Al0.9375Ga0.0625P0.75Sb0.25/GaAs0.375P0.625 heterojunction, pseudomorphic on GaAs(001) by ML-HSE06 + spin-orbit coupling (remark: this method failed a lab check) => VBO (Al0.9375Ga0.0625P0.75Sb0.25 − GaAs0.375P0.625) -0.2 eV
tetragonal Zn4Hf5BC4N2 in P4/m, No. 83 by ML-r2SCAN => formation energy from the elements -0.8 eV atom⁻¹
CaRhN in P42/mmc, (100) surface by ML-r2SCAN => work function φ 2.8 eV
monoclinic PbZrF6 (lead hexafluorozirconate) in C2/c, No. 15 by ML-r2SCAN => ε∞ (r2SCAN) 2.9
YHfNi2P2 in P63/mmc by ML-r2SCAN => modulus of rigidity 90 GPa
NiInAs in F-43m by ML-r2SCAN => ħω_p 5.1 eV
monoclinic Cr10Ti5HfSi6Ge2 in P21/m, No. 11 by ML-r2SCAN => bulk modulus B 128 GPa
In0.25Ga0.75As0.25Sb0.75/In0.6875Al0.3125As on InP(001) by ML-HSE06 + spin-orbit coupling (remark: this method failed a lab check) => VBO (In0.25Ga0.75As0.25Sb0.75 − In0.6875Al0.3125As) 0.9 eV